Estimates for ideal, clean interfaces

Within estimated r2SCAN+rVV10, Ir(111) on V2O5(001) (shcherbinaite structure) (remark: this method failed a lab check: a work of adhesion's change between two substrates) is found to have an ideal work of separation of 0.96 J m⁻².
the Nb(110)/ZrSi2(021) interface was studied in estimated r2SCAN+rVV10, where its ideal work of separation equals 3.65 J m⁻².
the TiIr3(100)/InS(100) interface was studied in estimated r2SCAN+rVV10 (remark: this method failed a lab check: work of separation), where its ideal work of separation equals 2.93 J m⁻².
the Ti5Si3(10-10)/TaAs(103) interface was studied in estimated r2SCAN+rVV10, where its ideal work of separation equals 3.34 J m⁻².
Within estimated r2SCAN+rVV10, the Au(100)/ZnAl2Te4(100) interface (remark: this method failed a lab check: work of separation) is found to have an ideal work of separation of 0.97 J m⁻².
Within estimated r2SCAN+rVV10, the NbC(100)/Rh(110) interface is found to have an ideal work of separation of 3.54 J m⁻².
the TiC(100)/Ir(100) interface was studied in estimated r2SCAN+rVV10, where its ideal work of separation equals 3.87 J m⁻².
Within estimated r2SCAN+rVV10, the NbIr(101)/AlGaAs2(112) [zincblende (110)] interface (remark: this method failed a lab check: work of separation) is found to have an ideal work of separation of 2.38 J m⁻².
Within estimated r2SCAN+rVV10, the Ti(0001)/Zr3AlN(001) interface is found to have an ideal work of separation of 3.73 J m⁻².
the NbAs(001)/CaO(100) interface was studied in estimated r2SCAN+rVV10 (remark: this method failed a lab check: work of separation), where its ideal work of separation equals 2.68 J m⁻².
the Y3Ge5(001)/Pa(101) interface was studied in estimated r2SCAN+rVV10, where its ideal work of separation equals 2.85 J m⁻².
Within estimated r2SCAN+rVV10, the Mo(100)/YRh2(111) interface is found to have an ideal work of separation of 3.8 J m⁻².
the TiCoSb(110)/TiO2(110) [P42/mnm] interface was studied in estimated r2SCAN+rVV10, where its ideal work of separation equals 1.22 J m⁻².
the Pt3Ge2(100)/Ca(111) interface was studied in estimated r2SCAN+rVV10, where its ideal work of separation equals 3.2 J m⁻².
the SrGa4(112)/BiSe2(100) interface was studied in estimated r2SCAN+rVV10 (remark: this method failed a lab check: work of separation), where its ideal work of separation equals 1.06 J m⁻².
the Al(111)/cubic C(100) interface was studied in estimated r2SCAN+rVV10 (remark: this method failed a lab check: work of separation), where its ideal work of separation equals 3.22 J m⁻².
the CoSn2(110)/MgSe2(100) interface was studied in estimated r2SCAN+rVV10 (remark: this method failed a lab check: work of separation), where its ideal work of separation equals 1.51 J m⁻².
Within estimated r2SCAN+rVV10, the Pd2B(110)/Rh(111) interface is found to have an ideal work of separation of 3.46 J m⁻².
Within estimated r2SCAN+rVV10, the Sr2NBr(0001)/CsCl(110) interface is found to have an ideal work of separation of 0.18 J m⁻².
the Ru(10-11)/AgSbF6(110) interface was studied in estimated r2SCAN+rVV10 (remark: this method failed a lab check: work of separation), where its ideal work of separation equals 1.19 J m⁻².
the HfTe3(001)/WSi2(001) interface was studied in estimated r2SCAN+rVV10, where its ideal work of separation equals 0.91 J m⁻².
Within estimated r2SCAN+rVV10, Ta(110)/Ti-terminated PbTiO3(100) (remark: this method failed a lab check: a work of adhesion's change between two substrates) is found to have an ideal work of separation of 2.69 J m⁻².
Within estimated r2SCAN+rVV10, the NaF(100)/PrN(100) interface is found to have an ideal work of separation of 0.39 J m⁻².
Within estimated r2SCAN+rVV10, the W2C(101)/La2GeI2(0001) interface (remark: this method failed a lab check: work of separation) is found to have an ideal work of separation of 0.78 J m⁻².
Within estimated r2SCAN+rVV10, the Al(110)/TiB(001) interface is found to have an ideal work of separation of 3.28 J m⁻².
Within estimated r2SCAN+rVV10, the Ni(111)/CuGaS2(110) interface (remark: this method failed a lab check: work of separation) is found to have an ideal work of separation of 1.93 J m⁻².
Within estimated r2SCAN+rVV10, F-43m CuCl(110) on C2/c BiO2(100) is found to have an ideal work of separation of 0.26 J m⁻².
Hf(0001) on CeO2(110) (fluorite structure) was studied in estimated r2SCAN+rVV10 (remark: this method failed a lab check: a work of adhesion's change between two substrates), where its ideal work of separation equals 3.29 J m⁻².
Within estimated r2SCAN+rVV10, Cd(0001)/baddeleyite-type ZrO2(001) (remark: this method failed a lab check: a work of adhesion's change between two substrates) is found to have an ideal work of separation of 0.51 J m⁻².
Within estimated r2SCAN+rVV10, the PdSb2(100)/CdZnTe2(100) [zincblende (110)] interface (remark: this method failed a lab check: work of separation) is found to have an ideal work of separation of 0.62 J m⁻².
Within estimated r2SCAN+rVV10, I4/mmm SrGa4(103) on C2/m Ni3Sn4(001) is found to have an ideal work of separation of 1.56 J m⁻².
Cmcm NiB(110) on P-3m1 Nd2O2S(0001) was studied in estimated r2SCAN+rVV10 (remark: this method failed a lab check: work of separation), where its ideal work of separation equals 1.36 J m⁻².